At the ML-HSE06 level, Hg6HfTe8 [P-42m] shows a predicted band-gap energy of 0.89 eV.